The following values are all machine-learning estimates of the named functional's results, rather than calculations or measurements. Some random noise has been added.

With the estimated HSE06 hybrid DFT functional, the association energy (positive means attraction) for neutral pair from neutral constituents for interstitial Cu next to interstitial Mo in 3C-SiC (F-43m) works out to 1.21 eV.
Based on estimated HSE06 hybrid DFT, the binding energy of the complex for neutral pair from neutral constituents (isolated defects minus complex) for hafnium-site lanthanum next to silicon-site gallium in zircon-type hafnium silicate is estimated at about -0.27 eV.
The binding energy (positive if they attract) (between neutral defects) that estimated HSE06 hybrid DFT assigns to N-site Br paired with interstitial Ta in gallium nitride is -0.8 eV.
Applied to Br on As's site next to Ge on Ga's site in CuAu-I ordered InGaAs2 (P-4m2, an ordered alloy), estimated HSE06 hybrid DFT gives the association energy (neutral defects, positive if bound) as 0.4 eV.
The estimated HSE06 hybrid DFT value of the binding energy of the complex for neutral pair from neutral constituents (> 0 is attractive) for Ag in an interstitial position adjacent to Se on the O site in wurtzite zinc(II) oxide is 0.1 eV.
Entry for the Al_Ga-Ni_i complex in GaAs: estimated HSE06 hybrid DFT binding energy Eb (neutral defects, energy released on pairing) = about 0.57 eV.
For the (Zrᵢ + O_{Se}) complex in zinc-blende ZnSe (F-43m), we find the estimated HSE06 hybrid DFT binding energy (positive if they attract) (between neutral defects) to be 1.79 eV.
The estimated HSE06 hybrid DFT number for the binding energy (positive if they attract) (between neutral defects) of C on Si's site next to interstitial Sc in beta-Si3N4 (P63/m) is 1.87 eV.
Here the binding energy (positive if they attract) (between neutral defects) for the (Nb_W + Na_i) complex in 2H-S2W (P6_3/mmc) is given by estimated HSE06 hybrid DFT as 1.61 eV.
Estimated HSE06 hybrid DFT E_bind for neutral pair from neutral constituents (positive = bound) for a nearest-neighbor Ru_La–H_O pair in A-La2O3: 0.46 eV.
Estimated E_b for neutral pair from neutral constituents (energy released on pairing) for Sr on C's site next to interstitial B in C (Fd-3m) (estimated HSE06 hybrid DFT): 5.4 eV.
In this work, the binding energy Eb for neutral pair from neutral constituents (positive = bound) for a Fe interstitial defect next to a substitutional Se impurity at the O site (Fe_i–Se_O) in B1 MgO at the estimated HSE06 hybrid DFT level is 1.31 eV.
According to estimated HSE06 hybrid DFT, the binding energy of the complex (energy cost of separating the pair) for neutral pair from neutral constituents for a bismuth–nickel defect pair (Bi_{Se}–Ni_{i}) in 2H-WSe2 (P6_3/mmc) equals 0.5 eV.
The binding energy (positive if they attract) (between neutral defects) for a B interstitial neighboring a Cl interstitial in α-SnO, according to estimated HSE06 hybrid DFT, is 0.59 eV.
Our estimated HSE06 hybrid DFT estimate of the Eb for neutral pair from neutral constituents (positive = bound) for the Cd_Ga–Na_i center in zinc blende gallium monoarsenide (F-43m) is 1.7 eV.
